amorphous SiO2/HfO2 with an oxide layer of 50% Sn and 50% Te; ML-DFT-r2SCAN (remark: a learned potential made the glass; this method failed a lab check; the HfO2 is largely crystalline); threshold shift: -0.415 V
rhombohedral KPrO2(10-14) with a tetragonal AgInS2(110) overlayer; ML-r²SCAN+rVV10 with HSE06 band edges (remark: 4f levels left out); valence offset (film less substrate): 0.73 eV
tetragonal ZnF2(100) with a tetragonal PrOCl(001) overlayer; ML-r²SCAN+rVV10 with HSE06 band edges (remark: 4f levels left out); valence offset (film less substrate): 2.26 eV
Ba3TiSe5 (I4/mcm), neutral titanium-site vacancy, Ti-rich growth conditions; ML-r²SCAN+rVV10; formation energy: 6.20 eV
AgBi2GaSe5 (Cmc21), Si on Ga's site; ML-r²SCAN with HSE06 band edges (remark: further charges may be stable); transition level above valence band (+1/0): 1.27 eV
tetragonal CoPt(001) deposited on rhombohedral LiTaO3(11-20); ML-r²SCAN+rVV10 with HSE06 band edges (remark: this method failed a lab check); electron barrier: 1.19 eV
cubic TaN(100)/cubic Rb2Te(111) stack; ML-r²SCAN+rVV10 (remark: this method failed a lab check); work of separation: 0.39 J/m²
lead dioxide (PbO2) (P4_2/mnm), oxygen vacancy migration, path: the easiest; ML-r²SCAN on a learned potential's paths; migration barrier: 0.85 eV